Crystal  Space group  Functional  Conduction-band effective mass [m_0]
triclinic barium aluminum phosphide Ba3Al3P5  No. 2  ML-r²SCAN  1.0
C6H9NO3  Pca21  ML-r2SCAN+rVV10  6
monoclinic Rb2Sb4Te11  No. 12  ML-r²SCAN  0.3
monoclinic cobalt magnesium fluoride Co2MgF8  No. 14  ML-r²SCAN  41
rhombohedral S14N4Cl4F6  No. 146  ML-r2SCAN+rVV10  9
SnCl4·2H2O  Pbcn  ML-r2SCAN+rVV10  0.7
monoclinic Tl3CuO2F2  No. 4  ML-r²SCAN  1.0
hexagonal magnesium scandium chromium selenide Mg2Sc3CrSe8  No. 194  ML-r²SCAN  1.2
rhombohedral dysprosium iron bismuth oxide Dy4Fe9Bi3O24  No. 148  ML-r²SCAN  7
trigonal rubidium lead magnesium fluoride Rb3PbMg2F9  No. 164  ML-r²SCAN  1.4
MgTa2O6  Pbcn  ML-r²SCAN  4
monoclinic C18H10Ca2N4O12  No. 12  ML-r2SCAN+rVV10  7
orthorhombic bismuth rhodium oxide BiRhO3  No. 62  ML-r2SCAN, without spin-orbit coupling, over all directions  1.5
C5H6ZnI3N3O2  C2/c  ML-r2SCAN+rVV10  7
tetragonal lithium calcium carbide Li2CaC3  No. 139  ML-r²SCAN  0.5
tetragonal lithium titanium nitride Li2TiN2  No. 137  ML-r²SCAN  0.9
tetragonal ordered Mg0.5Cd0.5S  No. 115  ML-r2SCAN+rVV10, without spin-orbit coupling, over all directions  0.24
tetragonal CaEuH2I2  No. 99  ML-r2SCAN+rVV10  0.6
BiNiY3O7  Aem2  ML-r2SCAN+U  0.8
C15H8O7S  P-1  ML-r2SCAN+rVV10  6
Cs2GeN2  Immm  ML-r2SCAN+rVV10  0.4
rhombohedral Sc7BBr12  No. 146  ML-r²SCAN  3
triclinic C14H11Si6N2OP  No. 2  ML-r2SCAN+rVV10  4
orthorhombic potassium magnesium cobalt fluoride K2MgCoF6  No. 69  ML-r2SCAN+U  36